The (30-1) facet of La12Bi3PO28 in #12 was studied in ML-r²SCAN, where its E_surf equals 0.7 J m-2.
Within ML-r2SCAN+rVV10 with HSE06 band edges, Fm-3m NdSb(100) on P63mc CdSe(10-10) (remark: this method failed a lab check; 4f levels left out) is found to have a φ_Bn of 0.1 eV.
the cubic Laves phase PrMg2 (100)/double perovskite Ca3WO6 (001) interface was studied in ML-r2SCAN+rVV10 (remark: this method failed a lab check), where its ideal work of separation (W_sep) equals 1.8 J m-2.
Within ML-r2SCAN with HSE06 band edges, C on O's site in CaCo2O4 in Pnma (in the growth that favours it most) (remark: further charges may be stable) is found to have a formation energy with the Fermi level at midgap of 6.2 eV.
Within ML-r²SCAN, the (21-30) facet of Ti3Se4 in #176 is found to have an E_ad of H using r²SCAN of -0.6 eV.
Dilute-limit Ga incorporation in Mo in #229 was studied in ML-r²SCAN, where its solution energy E_sol (elemental solute reference) equals -0.2 eV.
Within ML-r²SCAN, the (010) surface of CoNbSe in Pbca is found to have a r2SCAN E_ad(CO) of -1.1 eV.
Within ML-PBEsol, the (001) facet of SmAuBi2 in #129 is found to have an E_surf of 0.7 J m-2.
Within ML-r²SCAN, dilute-limit Sc incorporation in Ti in #229 is found to have a solution energy E_sol (elemental solute reference) of 0.6 eV.
glassy (ZnO)0.693(In2O3)0.248(Ga2O3)0.059 was studied in ML-r²SCAN (remark: a learned potential made the glass), where its static relative permittivity ε_r equals 14.
trigonal GaPO4 (10-10)/high-temperature BaSiO3 (001) was studied in ML-r2SCAN+rVV10 with HSE06 band edges, where its hole barrier from GaPO4 into BaSiO3 equals -2.4 eV.
Within ML-r²SCAN, Mg2GeZrO6 in R3 is found to have a static dielectric constant ε_0 of 16.
The (123) facet of Sr2BeAs2 in #72 (from the bulk band edges) was studied in ML-r2SCAN+rVV10, where its ionization energy equals 3.1 eV.
The (411) facet of Ti3P-type Ta3Ge was studied in ML-r²SCAN, where its work function equals 4.0 eV.
VRh3/GaN (0001) was studied in ML-r²SCAN, where its interface energy E_int equals 1.5 J m-2.
Na4P4Ge12Si7 in I-43m was studied in ML-r²SCAN, where its E_f equals -0.1 eV per atom.
glassy (SiO2)0.71(P2O5)0.161(Al2O3)0.129 was studied in ML-r2SCAN+rVV10 (remark: a learned potential made the glass), where its E-modulus equals 65 GPa.
Au4AlP10 in R3m was studied in ML-r²SCAN, where its E_f equals -0.1 eV per atom.
Within ML-r2SCAN+rVV10, Ba6AsIn2 in #12 is found to have a B_0 of 15 GPa.
Within ML-r2SCAN+rVV10, the (120) facet of RbRaAsS4 in #11 is found to have an ionization energy of 5.0 eV.
Within ML-r2SCAN+rVV10, C2/m Ga2O3(100) on P63mc CdS(10-10) (remark: this method failed a lab check) is found to have an ideal work of separation (W_sep) of 0.5 J m-2.
Within ML-r²SCAN, MgMnBeZn2S6 in P1 is found to have a B_0 of 65 GPa.
The (21-31) facet of Hf2Ca2Cu15 in #166 was studied in ML-r²SCAN, where its E_surf equals 1.5 J m-2.
Within ML-r2SCAN+U, NbSO4 in #109 is found to have a B_0 of 72 GPa.